formula  space group  case  functional  remark  result
AlP(110)/Zn2SnO4(100) [spinel (110)] interface  -  -  ML-r2SCAN+rVV10 with HSE06 band edges  -  VBO (AlP − Zn2SnO4) 1.53 eV
Na3KWO5  P-1  -  ML-r2SCAN meta-GGA  -  compression modulus 49.1 GPa
monoclinic Nb6Al4Fe6Ge3B9(113)  P2/m  -  ML-RPBE  -  E_ads(N) from RPBE -0.99 eV
monoclinic SbPO3  P2_1/c  -  ML-r2SCAN meta-GGA  without LO-TO splitting  top zone-centre optical mode 1101 cm^-1
tetragonal CoRhBi  I-4m2  -  ML-r2SCAN+rVV10  -  predicted bandgap 0.00 eV
monoclinic Nb4V3Co3O22F4  C2/m  -  ML-r2SCAN+D4  -  predicted bandgap 0.10 eV
As2S3  P-1  Cl on S's site  ML-HSE06 hybrid DFT  further charges may be stable  transition level ε(+1/0) measured from the VBM 1.15 eV
melt-quenched amorphous Ta0.62Zr0.32Si0.06Ox  -  -  ML-r2SCAN+rVV10  a learned potential made the glass  energy of formation ΔE_f -3.21 eV atom⁻¹